Surrogate-model predictions

formula, symmetry, system, theory, result
wurtzite ZnO, P63mc, H(i)-Cr(i) complex, estimated HSE06, binding energy (energy cost of separating the pair) for Fermi energy at mid-gap -0.47 eV
monoclinic HfO2, -, Mn(i)-Na(Hf) complex, surrogate HSE06, binding energy (energy cost of separating the pair) for Na(Hf)′′′ + Mn(i)^× → (Na(Hf)–Mn(i))′′′ 0.61 eV
quartz (SiO2), P3221, K(Si)-Ga(Si) complex, ML-estimated HSE06, binding energy (energy cost of separating the pair) for Fermi energy at mid-gap -0.56 eV
rutile GeO2, P42/mnm, Be(Ge)-B(Ge) complex, ML-HSE06, binding energy (energy cost of separating the pair) for Fermi energy at the valence band edge 1.07 eV
4H-SiC, -, C(i)-Sb(C) complex, ML-HSE06, binding energy (energy cost of separating the pair) for Fermi energy at the valence band edge -0.47 eV
monoclinic ZrO2, -, Ga(O)-Fe(Zr) complex, ML-predicted HSE06, binding energy (energy cost of separating the pair) for Fe(Zr)′ + Ga(O)′ → (Fe(Zr)–Ga(O))′′ 1.17 eV
diamond cubic Si, Fd-3m, "Sb on Si's site next to interstitial vanadium (V, which isn't a vacancy)", surrogate HSE06, binding energy (energy cost of separating the pair) for Sb(Si)^• + vanadium(i)^× → (Sb(Si)–vanadium(i))^• 0.15 eV
zinc-blende GaAs, -, Fe(i)-Si(Ga) complex, ML-predicted HSE06, binding energy (energy cost of separating the pair) for neutral pair from neutral constituents 0.08 eV